Predictions of a model fitted to DFT for materials that may not exist (not simulated directly).

We ran ML-r2SCAN+rVV10 on amorphous Si52Al28Ca20 oxynitride with 20% N (remark: a learned potential made the glass) and found that its per-atom formation energy is -2.73 eV atom⁻¹. When amorphous 48ZnO–32GeO2–20WO3 (mol%) is calculated with ML-r2SCAN+rVV10 (remark: a learned potential made the glass), the per-atom formation energy is -1.83 eV atom⁻¹. We ran ML-r2SCAN+rVV10 on amorphous 91.9SnO2–8.1In2O3 (mol%) (remark: a learned potential made the glass) and found that its per-atom formation energy is -1.74 eV atom⁻¹. We ran ML-r2SCAN+rVV10 on amorphous 79Ta2O5–21K2O (mol%) (remark: a learned potential made the glass) and found that its per-atom formation energy is -2.97 eV atom⁻¹. When amorphous 25.8Ta2O5–30.2TiO2–27.7ZrO2–16.4SiO2 (mol%) is calculated with ML-r2SCAN+rVV10 (remark: a learned potential made the glass), the per-atom formation energy is -3.20 eV atom⁻¹. When amorphous 62TiO2–38BaO (mol%) is calculated with ML-r2SCAN+rVV10 (remark: a learned potential made the glass), the per-atom formation energy is -3.38 eV atom⁻¹. We ran ML-r2SCAN+rVV10 on amorphous 54ZrO2–46SiO2 (mol%) (remark: a learned potential made the glass) and found that its per-atom formation energy is -3.30 eV atom⁻¹. We ran ML-r2SCAN+rVV10 on amorphous 75.8GeO2–16.1B2O3–8.1Li2O (mol%) (remark: a learned potential made the glass) and found that its per-atom formation energy is -1.97 eV atom⁻¹. We ran ML-r2SCAN+rVV10 on amorphous Sb42Ge17Te41 (remark: a learned potential made the glass) and found that its per-atom formation energy is 0.07 eV atom⁻¹. We ran ML-r2SCAN meta-GGA on amorphous Fe79B14C7 (remark: a learned potential made the glass) and found that its per-atom formation energy is 0.10 eV atom⁻¹. We ran ML-r2SCAN+rVV10 on amorphous Al55Mg21Si19Ca5 oxide (remark: a learned potential made the glass) and found that its per-atom formation energy is -3.13 eV atom⁻¹. We ran ML-r2SCAN+rVV10 on amorphous B65H21Si14 (ρ = 1.875 g/cm³) (remark: a learned potential made the glass) and found that its per-atom formation energy is 0.17 eV atom⁻¹. When amorphous Al0.77La0.12Sr0.11O0.847N0.399 is calculated with ML-r2SCAN+rVV10 (remark: a learned potential made the glass), the per-atom formation energy is -2.64 eV atom⁻¹. When amorphous As34Se44P22 is calculated with ML-r2SCAN+rVV10 (remark: a learned potential made the glass), the per-atom formation energy is 0.01 eV atom⁻¹. We ran ML-r2SCAN+rVV10 on amorphous W43Ba35Ta22 oxide (remark: a learned potential made the glass) and found that its per-atom formation energy is -2.80 eV atom⁻¹. When amorphous Zr25N28Co47 is calculated with ML-r2SCAN meta-GGA (remark: a learned potential made the glass), the per-atom formation energy is -0.53 eV atom⁻¹.